crystal  space group  case  theory  remark  result
Be6Al3Ni8Sn6Ge8  I-4  -  ML-r²SCAN+rVV10  -  estimated bandgap 0.00 eV
BaSr2MgSe4  P2/m  -  ML-r²SCAN and r²SCAN+rVV10  -  low-frequency dielectric constant 16.7
BiSc3O6  P2/c  -  ML-HSE06, on the structure from r²SCAN  -  high-frequency dielectric constant (HSE06) 4.73
Ba2(BO3)(OH)  Pnma  (031) surface  ML-r²SCAN+rVV10  -  ionization energy 4.31 eV
SiS2  P21/c  Rh_{S} defect  ML-HSE06  further charges may be stable  (-1/0) acceptor level above the valence band 2.41 eV
CaSiO3  C2/c  V_{O} defect  ML-r²SCAN with HSE06 band edges  further charges may be stable  (0/+1) donor level above the valence band 2.97 eV
Y4Sc2Sn3S15  C2  -  ML-r2SCAN  -  heat of formation -1.61 eV per atom
ZnTi2Ge2  P4/mbm  -  ML-r2SCAN  -  plasma frequency 1.95 eV